# Output of a DFT surrogate for materials that may not exist

Calculations on Al8Ga in I4/mmm, tetragonal with ML-r2SCAN meta-GGA yield a luminous transmittance of a 10 nm thick film of 7.00 %.
With ML-r2SCAN meta-GGA, we obtain for GaSn4Ag2 in C2/m, monoclinic a luminous transmittance of a 10 nm thick film of 15.0 %.
Calculations on Ga2Cr5Al12P4Se14 in R3, rhombohedral with ML-r2SCAN meta-GGA yield a luminous transmittance of a 10 nm thick film of 70.4 %.
Calculations on Ca3Ho3InSi6Rh6 in I4/mmm with ML-r2SCAN meta-GGA yield a luminous transmittance of a 10 nm thick film of 30.9 %.